Surrogate-model predictions for real and hypothetical materials:

With ML-DFT (r2SCAN), we obtain for hexagonal La8Bi3SbS4 (space group P6/mmm, hexagonal) a shear modulus of 35.7 GPa. Calculations on cubic RaPo (space group Pm-3m, cubic) with ML-DFT (PBEsol) yield a shear modulus of 16.2 GPa.